ML-r2SCAN+rVV10 with HSE06 band edges gives cubic PdCu3(100)/tetragonal Ba3TiS5(001) (remark: this method failed a lab check) an n-SBH of 0.70 eV.

ML-r2SCAN+rVV10 predicts that Fm-3m MgSe(100) on P-4m2 Ga2AsP(100) [zincblende (110)] (remark: this method failed a lab check) has a work of separation of 0.68 J/m^2.

ML-r2SCAN with HSE06 band edges predicts that F on O's site in LuLa3O6 (R-3) (remark: further charges may be stable) has a (+/0) charge transition level above the VBM of 4.92 eV.

ML-r2SCAN+rVV10 with HSE06 band edges gives the F_S defect in CuBiS2 (Pnma) (growth conditions giving the lowest defect formation energy) (remark: further charges may be stable) an energy of defect formation with the Fermi level at the gap centre of 0.96 eV.

ML-r2SCAN gives the Al(Na) alloy at 500 K a GB segregation free energy of -0.82 eV.

ML-r2SCAN with HSE06 band edges gives YPt3 on top of Ge(111) (remark: this method failed a lab check) an n-SBH of 0.66 eV.

ML-r2SCAN predicts that Au3RuLa4 (P4/mmm) has a compression modulus of 73 GPa.

ML-HSE06 on a learned potential's paths gives Ra diffusing interstitially in SrRa5O6 (C2/m) (ion charge: 2, path: the easiest) an Em of 0.43 eV.

ML-r2SCAN+rVV10 with HSE06 band edges predicts that a monoclinic As2Se3(010)/hexagonal LiO(10-12) junction has a valence-band edge of As2Se3 above that of LiO of 0.92 eV.

ML-HSE06 predicts that Ni4TiZr2As4 (I-42m) has an estimated electronic band gap of 0.97 eV.

ML-r2SCAN gives Ga2Pt (Pnnm) an intrinsic resistivity at 300 K of 16.8 μΩ cm.

ML-HSE06 predicts that Y2Sr2O5 (P2_1/m) has a high-frequency relative permittivity of 3.42.

ML-r2SCAN+rVV10 predicts that amorphous Ge21P31S27Te21 (remark: a learned potential made the glass) has an energy of formation from the elements of -0.01 eV atom⁻¹.

ML-r2SCAN predicts that Rh2Sn3Cu7Ga2Ca8(100) (Imm2) has a surface energy σ of 0.94 J/m^2.

ML-r2SCAN+rVV10 gives a neutral W vacancy in WO3 (Immm) (W-rich) a formation enthalpy of 13.76 eV.

ML-r2SCAN gives CoGa on top of AlGaN2(10-10) an interfacial energy γ of 1.66 J/m^2.

ML-r2SCAN gives the (012) surface of MgGeAsP (I212121) an ionization energy of 5.33 eV.

ML-r2SCAN+rVV10 predicts that AgNiC4N4 (Cmcm) has a conduction-band effective mass of 5.9 mₑ.

ML-RPBE gives Ag2Mg2Sr(102) (I4/mmm) an E_ads(N) from RPBE of -0.09 eV.

ML-HSE06 predicts that Bi2MnO4 (Imm2) has an estimated electronic band gap of 1.72 eV.

ML-r2SCAN with HSE06 band edges predicts that ZrAl3 on diamond(111) (remark: this method failed a lab check) has an n-SBH of 4.19 eV.

ML-HSE06 gives Ag4P4H8Se7S(110) (Cmce) (from the bulk band edges) an ionization energy of 5.86 eV.

ML-r2SCAN+rVV10 with HSE06 band edges gives orthorhombic SrNbO3(100)/tetragonal Sr3Ti2O7(001) (remark: this method failed a lab check) an n-SBH of 0.02 eV.

ML-r2SCAN predicts that AuCdSe2 (R-3m) has a compression modulus of 66 GPa.